rubidium titanium cadmium arsenide RbTiCdAs₂ (Pm, monoclinic); ML-HSE06 with spin-orbit coupling where it matters, over all directions; electron effective mass 1.0 m_e
TlBC₄O₈ (Cmcm, orthorhombic); ML-r2SCAN; electron effective mass 4 m_e
sodium calcium thallium fluoride NaCa₃Tl₅F₁₂ (P2₁, monoclinic); ML-r2SCAN; electron effective mass 0.8 m_e
NaNiCl3 (P63/mmc); ML-r²SCAN+U+rVV10; electron effective mass 10 m_e
Ca₇MgAs₄Br₄ (P4/mmm, tetragonal); ML-r²SCAN+rVV10; electron effective mass 0.4 m_e
InFeBi2O8 (P-1); ML-r²SCAN+U; electron effective mass 0.26 m_e
C₁₅F₁₂O₂Te (Cmc2₁, orthorhombic); ML-r²SCAN+rVV10; electron effective mass 4 m_e
zinc nickel molybdenum oxide ZnNi₄Mo₄O₁₈ (P1̄, triclinic); ML-r²SCAN+U; electron effective mass 17 m_e